Estimates, from a fitted model

ML-estimated volume per atom [Å³]
UTe2P10Br4N4 is 24.4
BaH$_2$NpPSe$_7$ [P2$_1$/c, #14] is 24.8
ThK8Mo6S24 [P-1] is 26.6
HgUO$_4$ [C2/c, #15] is 15.05
ThB$_2$Rh$_3$ is 13.51
PuIr$_{12}$ is 15.13
YAl$_2$U$_{10}$ is 22.0
ThTi$_3$O$_8$ is 11.95
ThSbS is 25.4
RbThMo2ClO8 is 18.24
NpRhS3 is 18.53
KLaMgUS6 is 24.3
Cs2KPuCl6 is 35.5
NpCo3 is 13.80
Pu$_3$U$_2$Ir$_3$Cl$_3$O$_{21}$ is 16.15
Th$_2$NiO$_{10}$ is 14.46
UGaAg is 20.6
ThCo$_3$Se$_2$Br$_6$ is 26.9
Th2Se3O11 is 15.31
Th$_2$Ir is 26.9
HoNp2 is 24.2
NpF3 is 13.78
U2Cd5P8O28 [C2/c] is 13.20
ThHfS3 is 21.1